Approximate values: calculated results with some random noise added.

Based on approximate r²SCAN, the E_bind for (Al_Zn–Cl_Te)× formed from Al_Zn• + Cl_Te′ (positive = bound) for Cl_Te-Al_Zn in Te1 Zn1 (F-43m) (remark: the host may rearrange around Al_Zn–Cl_Te(0); Al_Zn–Cl_Te can rearrange into a lower defect; the host may rearrange around Cl_Te(-1)) is estimated at about 0.4 eV.
Next is substitutional Sn on the Ga or In site at the In0.5Ga0.5As/InP(001) heterointerface (incorporated dose: 1.43x10^14 at/cm2), where approximate HSE puts the dopant energy at the interface relative to that in bulk InP at -0.2 eV.
Our approximate HSE estimate of the ε(1-/2-) − E_v for Si on Al's site next to Ti on Al's site in α-Al2O3 (R-3c) is 6.89 eV.
Method: approximate HSE06+SOC; property: CBO (In0.8125Al0.1875P relative to In0.9375Ga0.0625As0.3125P0.6875); structure: the junction between In0.9375Ga0.0625As0.3125P0.6875 and Al0.1875In0.8125P, strained to InP (001); value: 0.33 eV.
Question: For Zn_Al-Zn_Al in w-AlN, what is the E_bind for (Zn_Al–Zn_Al)• formed from Zn_Al× + Zn_Al• (positive = bound) in approximate HSE? Answer: 0.59 eV.
At the approximate r²SCAN level, the CBO (Ge relative to Si) for the Ge-on-Si(111) heterointerface is about 0.33 eV.
Modelling Te substituting for Ge or Si at the Si0.5Ge0.5/Si(110) heterointerface (incorporated dose: 1.19x10^14 at/cm2) (remark: the alloy is an ordered stand-in) with approximate HSE, one finds that the solute segregation energy ΔE_seg referenced to a bulk-like site in Si is about -0.05 eV.
Approximate HSE | a defect pair of vanadium replacing silicon and aluminum replacing silicon in 4H-SiC (P63mc) | E_bind for neutral defects (positive = bound) | about 1.84 eV
Applied to S_Si at the GaP/Si(001) heterointerface (incorporated dose: 1.69x10^14 at/cm2), approximate r²SCAN gives the ΔE (substituting for Si in Si atomic layer 3, relative to the main interface site) as about 0.38 eV.
Based on approximate r2SCAN+rVV10, the work of separation (WoS) for ZnAl2Te4(100) [I-4] on top of ZnTe(100) [F-43m] is estimated at about 1.13 J/m^2.
The approximate r2SCAN (VASP, on a learned potential's structure, coarse mesh) functional places the segregation energy normalized by the number of defects for a Σ = 11 (332) CSL boundary in tungsten with O inserted in void 3 and H in place of the loosely packed W atom at about -1.44 eV.
Applied to I4/mcm CuAl2(110) on R-3m GaGeTe(0001) (remark: this method failed a lab check: a barrier's change between two metals on one substrate), approximate r2SCAN+rVV10 with HSE06 band edges gives the electron barrier height as about 0.5 eV.
Approximate r2SCAN+rVV10 | Ta2C(0001) [P-3m1] on top of TaAs(101) [I41md] | work of separation (WoS) | about 3.74 J/m^2
Using approximate r2SCAN with HSE06 band edges, we find that the hole barrier height for a largely disordered Au3Lu/a-Al2O3 gate stack, with 4.5 O/nm² at the interface (remark: a learned potential made the glass; doubtful) is about 3.19 eV.
